All values below are estimates from a machine-learned model of what the named method would give, not calculations or measurements. Some random noise has been added.

For the binding energy of Ti at an interstitial site directly beside C occupying one O site in quartz-type GeO2 (remark: all defects neutral), surrogate HSE06 yields about 4.35 eV.
If surrogate r2SCAN is used for Nb(110) bonded to Mo2C(111) (ζ-Fe2N structure) with Ti at a coverage of 1/2 ML in between (remark: not checked against measurements), the resulting relaxed film-substrate work of separation is 3.8 J/m2.
In the surrogate HSE06 description of the C interstitial immediately neighbouring Zr occupying one Ge site in SiGe, the neutral-state binding energy is 2.9 eV.
Method: surrogate HSE06; property: binding energy (separated minus paired, all defects neutral); structure: substitutional Cr on the Ge site immediately neighbouring the Ni interstitial in SiGe; value: 1.4 eV.
At the surrogate HSE06 level, the neutral-state binding energy for one Ta atom in place of a host W atom in the first coordination shell of an adsorbed C atom in monolayer WS2 is about 1.6 eV.
The surrogate r2SCAN energy of segregation (dopant at the optimal interface site minus dopant in the semiconductor) for one Fe atom in an interstitial position sitting between the amorphous In0.8Nb0.2O1.7 film and the Si(001) surface (remark: an idealized interface; a learned potential made the glass) is -0.67 eV.
Using surrogate r2SCAN, we find that the energy of segregation (dopant at the optimal interface site minus dopant in the semiconductor) for a single Ag interstitial at the junction of TiNi2Ga (relaxed from COD 1522461) and Ge(110) (remark: an idealized interface) is about -1.6 eV.
The surrogate HSE06 pairing energy (isolated neutral defects minus neutral pair, positive if bound) for bulk hexagonal BN with a single Br atom replacing N sitting right next to a single Hf interstitial is about 1.9 eV.
Applied to a single Ni interstitial at the interface between Mo and Ge(001) (remark: an idealized interface), surrogate r2SCAN gives the interfacial segregation energy as -1.6 eV.
Q: What is the surrogate HSE06 defect-pair binding energy for SiGe with the Mg_Ge substitutional defect sitting right next to substitutional Br on the Si site (remark: all defects neutral)? A: 2.8 eV.
For the solute segregation energy (energy with the dopant at its preferred interface site less that with it in the semiconductor) of Mo3Ge (A15) on Si(111) with B on a host lattice site at the interface (remark: an idealized interface), surrogate r2SCAN yields -0.7 eV.
The predicted interface segregation energy for a single N interstitial at an interface site in the Lu/Si(110) stack (remark: an idealized interface), using surrogate r2SCAN, is about -4.06 eV.
Method: surrogate HSE06; property: neutral-state binding energy; structure: Re substituting for Si next to one Br atom in place of a host O atom in zircon, ZrSiO4; value: 4.7 eV.
